Predictions of a model fitted to DFT for known or invented materials

Calculations on trigonal O2 Se1 Y2 in P-3m1 (temperature: 300) with ML-r²SCAN+rVV10 yield a directionally averaged lattice thermal conductivity κ$_{l}$ at room temperature for a monoisotopic composition (Peierls–Boltzmann equation, r2SCAN) of 17 W/m·K. With ML-hybrid DFT (HSE06), we obtain for rhombohedral Ce2 F4 S1 in R-3m a predicted energy gap of 4.0 eV. With ML-r²SCAN+U, we obtain for rhombohedral Ge1 O12 Y7 in R3 a B$_{0}$ of 137 GPa. With ML-DFT (r2SCAN), we obtain for the (130) face of orthorhombic Ca$_{2}$CrRe$_{2}$O$_{12}$ (calcium chromium rhenium oxide) in Pbcn a surface energy σ of 0.3 J m⁻². Calculations on cubic intermetallic La$_{2}$YAl$_{4}$Rh$_{3}$ in F-43m with ML-DFT (r2SCAN) yield a Drude plasma frequency of 3.0 eV. With ML-DFT (r2SCAN), we obtain for orthorhombic intermetallic V$_{3}$Pd$_{13}$ in Amm2 a shear modulus of 66 GPa. With ML-r²SCAN+rVV10, we obtain for Ni(001) in contact with LiYF$_{4}$(101) (remark: this method failed a lab check) an interface separation energy of 0.6 J m⁻². With ML-HSE06 + spin-orbit coupling, we obtain for In0.3125Al0.625Ga0.0625P/In0.125Al0.875As0.375P0.625 on GaAs(001) (remark: this method failed a lab check) a VBM of In$_{0.3125}$Al$_{0.625}$Ga$_{0.0625}$P relative to In$_{0.125}$Al$_{0.875}$As$_{0.375}$P$_{0.625}$ of -0.1 eV. With ML-r²SCAN on a learned potential's paths, we obtain for migration of the Zn interstitial in hexagonal ZnS (zinc sulfide) in P6$_{3}$mc (ion charge: 2, path: the easiest) a migration energy ΔE$_{m}$ of 0.6 eV. Calculations on monoclinic intermetallic Nb$_{2}$Sn$_{2}$Co$_{5}$ in C2/m with ML-r²SCAN, quasi-harmonic to first order yield a r²SCAN orientation-averaged coefficient of linear thermal expansion at room temperature of 10 ppm/K. Calculations on Ge$_{0.37}$Te$_{0.16}$Se$_{0.47}$ glass with ML-r²SCAN with HSE06's shift (remark: a learned potential made the glass; this method failed a lab check) yield a predicted band gap energy by the Tauc method of 1.0 eV. With ML-DFT (r2SCAN), we obtain for the La$_{3}$Se$_{4}$–SiGe(001) interface a γ$_{int}$ of 0.8 J m⁻². With an ML model of the study of adsorption in HSE06+D4 (starting from r²SCAN+rVV10's structures), we obtain for the (131) surface of Mg6NiAg5 in Cmmm an energy of adsorption of oxygen from D4-corrected HSE06 of -1.1 eV. With ML-HSE06 + spin-orbit coupling, we obtain for Al$_{0.1875}$Ga$_{0.8125}$Sb/Al$_{0.875}$Ga$_{0.125}$As$_{0.5}$Sb$_{0.5}$ on a (110) GaSb substrate (remark: this method failed a lab check) a VBM of Al$_{0.1875}$Ga$_{0.8125}$Sb relative to Al$_{0.875}$Ga$_{0.125}$As$_{0.5}$Sb$_{0.5}$ of 0.5 eV. Calculations on SrTiO$_{3}$/K$_{0.5}$Na$_{0.5}$NbO$_{3}$ on a (001) Ba$_{0.5}$Sr$_{0.5}$HfO$_{3}$ substrate with an ML model of a dielectric-dependent hybrid + spin-orbit coupling (remark: this method failed a lab check) yield a VBM of SrTiO$_{3}$ relative to K$_{0.5}$Na$_{0.5}$NbO$_{3}$ of 0.1 eV. With ML-r²SCAN+rVV10, we obtain for monolayer SnS on AuIn2(111) an unrelaxed W$_{sep}$ of 0.6 J m⁻². Calculations on a Se-on-Lu antisite defect in monoclinic Ge1 Lu1 Se3 in P2$_{1}$/c with ML-r²SCAN+rVV10 with HSE06 band edges (remark: further charges may be stable) yield a donor level (+1/0) above E$_{v}$ of 0.7 eV. With ML-HSE06 + spin-orbit coupling, we obtain for GaAs$_{0.8125}$P$_{0.1875}$/In$_{0.4375}$Al$_{0.5625}$As$_{0.25}$Sb$_{0.75}$ on a (001) GaSb substrate (remark: this method failed a lab check) a VBM of GaAs$_{0.8125}$P$_{0.1875}$ relative to In$_{0.4375}$Al$_{0.5625}$As$_{0.25}$Sb$_{0.75}$ of 0.0 eV. Calculations on Ga-site Ce in triclinic InGa$_{7}$O$_{12}$ (indium gallium oxide) in P-1 with ML-r²SCAN with HSE06 band edges (remark: further charges may be stable) yield a donor level (+1/0) above E$_{v}$ of 3.2 eV. Calculations on amorphous S62Au28La10 oxynitride with 30% N with an ML model of a learned potential yield a density (d) of 4.2 g/cm³. With ML-DFT (r2SCAN), we obtain for trigonal intermetallic Pd$_{2}$Co$_{3}$Al in P-3m1 a shear modulus of 64 GPa. With ML-DFT (r2SCAN), we obtain for the Cu host with Ti solute at T = 450 K a grain boundary segregation free energy of -0.5 eV. With ML-DFT (r2SCAN), we obtain for orthorhombic intermetallic Dy$_{3}$MgAg in Cmcm a ΔH$_{f}$ of -0.1 eV per atom. Calculations on orthorhombic Cd1 In6 Li3 Sc20 Zn2 in Amm2 with ML-DFT (r2SCAN) yield a Drude plasma frequency of 1.5 eV. Calculations on Si$_{0.75}$Sr$_{0.18}$B$_{0.07}$O$_{1.785}$ glass with ML-r²SCAN+rVV10 (remark: a learned potential made the glass) yield an E of 58 GPa. With ML-DFT (r2SCAN), we obtain for HfTi2Ni4As4 in I-42m a low-frequency dielectric constant of 23. Calculations on monolayer antimonene on Ag(111) with ML-r²SCAN+rVV10 yield an unrelaxed W$_{sep}$ of 0.9 J m⁻². Calculations on a film of Mo(100) (Im-3m) on MgPdF$_{6}$(0001) (R-3) with ML-r²SCAN+rVV10 (remark: this method failed a lab check) yield a work of separation per unit area of 5.2 J m⁻². With ML-hybrid DFT (HSE06), we obtain for Rb5Ge4O6F9 in P-3m1 a predicted energy gap of 5.3 eV. Calculations on trigonal Ca24 Ge1 O36 Ru5 in P-3 with ML-DFT (r2SCAN) yield a B$_{0}$ of 120 GPa. Calculations on Si$_{3}$Ca on a HfO$_{2}$ substrate with ML-DFT (r2SCAN) (remark: a learned potential made the glass) yield a rigid work of separation of 2.1 J m⁻². With ML-r²SCAN+rVV10, we obtain for Mg2Zn2GeSe5 in Pmmn a ΔH$_{f}$ of -0.9 eV per atom.